According to ML-r2SCAN+rVV10, the BeAl2O4(101)/Mg(0001) interface (remark: this method failed a lab check) has a W_sep of 1.10 J/m2.
At the ML-r2SCAN+rVV10 level, the NaTaO3(010)/Pb(111) interface (remark: this method failed a lab check) shows a W_sep of 0.37 J/m2.
At the ML-r2SCAN+rVV10 level, the C49-structured TiSi2(111)/Ni(111) interface (remark: this method failed a lab check) shows a W_sep of 3.94 J/m2.
At the ML-r2SCAN+rVV10 level, the C54-structured TiSi2(001)/Cu(001) interface (remark: this method failed a lab check) shows a W_sep of 3.28 J/m2.
At the ML-r2SCAN+rVV10 level, the V2C(111)/Ta(110) interface (remark: this method failed a lab check) shows a W_sep of 4.56 J/m2.
At the ML-r2SCAN+rVV10 level, the LiYF4(112)/Pb(111) interface (remark: this method failed a lab check) shows a W_sep of 0.26 J/m2.
According to ML-r2SCAN+rVV10, Ir(111) on NbN(110) (rock salt structure) (remark: this method failed a lab check) has a W_sep of 4.25 J/m2.
At the ML-r2SCAN+rVV10 level, the Mo-terminated Mo3Si(110)/Au(111) interface (remark: this method failed a lab check) shows a W_sep of 3.45 J/m2.
At the ML-r2SCAN+rVV10 level, the Ta-terminated TaB2(0001)/CuAu(101) interface (remark: this method failed a lab check) shows a W_sep of 4.14 J/m2.
According to ML-r2SCAN+rVV10, the V-terminated VB2(0001)/Cd(0001) interface (remark: this method failed a lab check) has a W_sep of 2.96 J/m2.
At the ML-r2SCAN+rVV10 level, the B-terminated ScB2(11−21)/Co(0001) interface (remark: this method failed a lab check) shows a W_sep of 4.46 J/m2.
At the ML-r2SCAN+rVV10 level, the ThO2(111)/Au(001) interface (remark: this method failed a lab check) shows a W_sep of 0.84 J/m2.
According to ML-r2SCAN+rVV10, La(111) on SiO2(0001) (quartz structure) (remark: this method failed a lab check) has a W_sep of 0.37 J/m2.
At the ML-r2SCAN+rVV10 level, the Mo2N(100)/Pt(001) interface (remark: this method failed a lab check) shows a W_sep of 4.22 J/m2.
At the ML-r2SCAN+rVV10 level, the PdSi(111)/Al(111) interface (remark: this method failed a lab check) shows a W_sep of 2.19 J/m2.
At the ML-r2SCAN+rVV10 level, the MoC(10−10)/Ru(0001) interface (remark: this method failed a lab check) shows a W_sep of 5.49 J/m2.